triclinic Sr12Hf9SiCO34 [#2], temp. 300 K by ML-r2SCAN meta-GGA → lattice thermal conductivity κL for 100 nm grains 2.02 W/(m·K)
CsFe4Te4 [Imm2], at 300 K by ML-r2SCAN meta-GGA → lattice thermal conductivity κL for 100 nm grains 0.67 W/(m·K)
monoclinic Ca2LaGaTe4 [#10], temp. 300 K by ML-r2SCAN+rVV10 → lattice thermal conductivity κL for 100 nm grains 1.67 W/(m·K)
monoclinic GeS2 [#15], temp. 300 K by ML-r2SCAN+rVV10 → lattice thermal conductivity κL for 100 nm grains 2.34 W/(m·K)